- Ta₂KRb₃Ag₂O₈ [P1]: ML-PBE0 ion-clamped dielectric constant 2.70
- Cu2CaGeTe4 [I-42m], Zn on Cu's site, in the growth that favours it most: ML-r2SCAN+rVV10 with HSE06 band edges (remark: further charges may be stable) E_form (EF at midgap) 0.62 eV
- KNb₀.₇₅Sb₀.₂₅O₃–LaScO₃ heterointerface, coherently strained to (001)-oriented SrHfO₃: an ML model of a dielectric-dependent hybrid + SOC (remark: this method failed a lab check) valence-band edge of KNb₀.₇₅Sb₀.₂₅O₃ above that of LaScO₃ 0.10 eV
- Al₄TiSr₂Se₁₃ [R3̄m]: ML-r2SCAN+D4 G 12.2 GPa
- Al₂LiPS₂ (1110) surface [I4̄m2]: ML-r²SCAN VBM depth below vacuum 5.94 eV
- Sr₂BaF₆ [I4/mmm], substitutional lanthanum impurity at the strontium site, in the growth that favours it most: ML-r2SCAN with HSE06 band edges (remark: further charges may be stable) E_form (EF at midgap) -2.67 eV
- AlCsH₂ [Cmcm]: ML-r²SCAN electron effective mass m* 0.34 m_0
- Ag₆Zn₃ThRb₂O₉ (013) surface [Immm], from the bulk band edges: ML-r²SCAN VBM depth below vacuum 4.39 eV
- Pt₅Y₂Ge₃ [Ibam]: ML-r²SCAN bulk modulus 153 GPa
- InLaF₆ [Fm3̄m]: ML-HSE06 predicted energy band gap 8.32 eV
- tetragonal PbTiO₃ (210)/cubic ZnS (110) heterojunction: ML-r2SCAN+rVV10 with HSE06 band edges valence-band edge of PbTiO₃ above that of ZnS -0.30 eV
- TiSrAl2Si2 [P63/mmc]: ML-r²SCAN G 51 GPa